To the reader: each result here is what a machine-learned model estimates the named functional would give, not a calculation or measurement. Some random noise has been added.

The bulk-to-interface transfer energy (dopant energy at the best interface site minus that in the semiconductor) for Ga substituting for Si at the boundary between Si(001) and a film of BaSi (relaxed from COD 2311051) (remark: an idealized interface), according to surrogate r2SCAN, is about -1.0 eV.
The short answer is that the surrogate r2SCAN best-site segregation energy for an extra Cl atom between lattice sites at the interface between amorphous SiO1.22N0.52 and Si(001) (remark: an idealized interface; a learned potential made the glass) is -4.15 eV.
The table lists the surrogate r2SCAN segregation energy for substitutional Se at the junction of amorphous Sc2O3 and Si3Ge(001) (remark: an idealized interface; a learned potential made the glass) as -1.4 eV.
Surrogate r2SCAN | Zn at a site normally held by Si placed at the NiGe-on-Si(110) interface (remark: an idealized interface) | segregation energy (negative when the best interface site is more stable than a site inside the semiconductor) | about -1.7 eV
The predicted dopant segregation energy for the Mg_Si substitutional defect sitting between the Hf2Ga (relaxed from COD 1524524) film and the SiGe(001) surface (remark: an idealized interface), using surrogate r2SCAN, is -3.0 eV.
In the surrogate r2SCAN description of an interstitial Na atom where Cu (fcc) meets Si(111) (remark: an idealized interface), the segregation energy (dopant energy at the best interface site minus that inside the semiconductor) is about -0.66 eV.
We consider interstitial Hf at an interface site in the Sc3Si5 (AlB2 type with ordered vacancies)/SiGe(110) stack (remark: an idealized interface), for which the surrogate r2SCAN segregation energy (dopant energy at the best interface site minus that inside the semiconductor) is -3.0 eV.
Surrogate r2SCAN puts the best-site segregation energy (interface minus semiconductor interior) for interstitial Pt at the interface of Ni on Si(001) (remark: an idealized interface) at -2.27 eV.
In surrogate r2SCAN, the segregation energy (negative when the best interface site is more stable than a site inside the semiconductor) associated with Ga on a host lattice site at the interface of SiGe(110) with an overlayer of C49-TiSi2 (remark: an idealized interface) is about -0.3 eV.
For the segregation energy (dopant energy at the best interface site minus that inside the semiconductor) of the In_Si substitutional defect placed at the VRh3-on-Si(111) interface (remark: an idealized interface), surrogate r2SCAN yields -1.08 eV.
The surrogate r2SCAN data give the segregation energy per dopant atom for one Bi atom in place of a host Si atom at the ZrW2/Si(001) interface (remark: an idealized interface) as -1.5 eV.
For Ru at an interstitial site at the interface that Si(001) forms with Cu (remark: an idealized interface), the best-site segregation energy at the surrogate r2SCAN level of theory is -2.0 eV.
Entry for the Ta (bcc)/Ge(110) heterointerface hosting one Mn atom in an interstitial position (remark: an idealized interface): surrogate r2SCAN bulk-to-interface transfer energy (dopant energy at the best interface site minus that in the semiconductor) = -4.37 eV.
The table lists the surrogate r2SCAN solute segregation energy (energy with the dopant at its preferred interface site less that with it in the semiconductor) for an interstitial Au atom located at the Si(110)/Lu boundary (remark: an idealized interface) as -3.87 eV.
The short answer is that the surrogate r2SCAN segregation energy (energy change on moving the dopant from inside the semiconductor to its most stable interface site) for HfGe2 on Si(001) with the B-on-Si substitution at the interface (remark: an idealized interface) is -0.82 eV.
The entry for an extra Sc atom between lattice sites where NiAs2 (relaxed from COD 9012572) meets Ge(001) (remark: an idealized interface) records the surrogate r2SCAN segregation energy (final minus initial energy as the dopant leaves the semiconductor interior for the best interface site) as -2.7 eV.
The surrogate r2SCAN prediction for the segregation energy (minimum dopant energy over interface sites minus its energy within the semiconductor) of the Se_Si substitutional defect at the Si(001) face beneath a layer of Nb3Rh (remark: an idealized interface) is -1.99 eV.
The surrogate r2SCAN prediction for the interfacial segregation energy of interstitial Pt where MoAl5 (relaxed from COD 1522874) meets Si(111) (remark: an idealized interface) is -2.28 eV.
